Output of a DFT surrogate for materials that may not exist:

[ML-r2SCAN with HSE06 band edges] Ba2O8Si2Ti in P4bm, substitutional nitrogen impurity at the oxygen site (remark: further charges may be stable): trap depth Ec − Et (−/0) = 3.82 eV
[ML-r²SCAN] SrMg4Zn3Si3Pt3Rh3 in P-43m: daylight transmittance of a 10 nm film = 31.7 %
[ML-r²SCAN] BiNbO6Zr in P-31c: sound velocity vT (shear mode) = 3.21 km/s
[ML-r²SCAN] ClEu2H3 in P-3m1, at a temperature of 300 K: heat-capacity-weighted phonon–phonon linewidth in per cent of frequency = 4.21
[ML-r²SCAN] Ti13Ta2MoC16 in I-4, neutral C vacancy: change in total supercell magnetisation on introducing a vacancy = 0.001 μB
[ML-r²SCAN] Co21Ga17PdTe2 in R3m: atomic volume = 12.9 Å³ per atom
[ML-r2SCAN+rVV10] 81SiO2-11.3B2O3-7.7P2O5 glass (mol%) (remark: a learned potential made the glass): average coordination number of the cations = 3.83
[ML-r²SCAN] Cr3Fe8Zn in P3m1: lowest Drude plasma frequency = 2.14 eV